Properties predicted by machine learning for possibly hypothetical materials.

Formula	Symmetry	Method	mh [m_0]
Ca2Sb2Te2S3	P-3m1	ML-r2SCAN	0.51
Ga6Sb3AsP2	Pnma	ML-r²SCAN+rVV10	0.306
Cs2ZrO3	Cmcm	ML-r2SCAN	3.5
RbAgAl2Br8	P-3	ML-r²SCAN+rVV10	4.2